Surrogate-model predictions (not simulated directly):

Calculations on Ge3H12BN (P2_1/c, No. 14) with ML-r2SCAN with spin–orbit coupling yield a k-linear conduction-band spin-splitting coefficient of 0.000 eV Å.
Calculations on Mn3FeRh2 (P4/mmm, No. 123) with ML-r2SCAN yield a CIE 1976 lightness of 79.